Surrogate-model predictions

According to ML-HSE06, Be on Ga's site next to Mn on Ga's site in β-Ga2O3 (space group C2/m) has a pair binding energy (energy cost of separating the pair) for (Be_Ga-Mn_Ga)^-2 from Be_Ga^-1 + Mn_Ga^-1 of -0.38 eV.
According to ML-HSE06, Sc on Hf's site next to Ta on Hf's site in monoclinic HfO2 (space group P21/c) has a pair binding energy (energy cost of separating the pair) for E_F at midgap of 0.29 eV.
At the ML-estimated HSE06 level, N on C's site next to interstitial Be in 3C-SiC (space group F-43m) shows a pair binding energy (energy cost of separating the pair) for E_F at midgap of -1.11 eV.
At the ML-HSE06 level, Ga_O-Li_i in theta-Al2O3 shows a pair binding energy (energy cost of separating the pair) for E_F at midgap of 0.55 eV.
According to surrogate HSE06, Hf on Ga's site next to Zr on Ga's site in wurtzite GaN (space group P63mc) has a pair binding energy (energy cost of separating the pair) for neutral defects of -0.19 eV.